Ga40Mg13Se47 glass by ML-r2SCAN with HSE06's shift (remark: a learned potential made the glass; this method failed a lab check) => predicted Tauc gap 1.69 eV
Al0.86B0.14O0.766N0.49 glass by ML-r2SCAN with HSE06's shift (remark: a learned potential made the glass; this method failed a lab check) => predicted Tauc gap 4.68 eV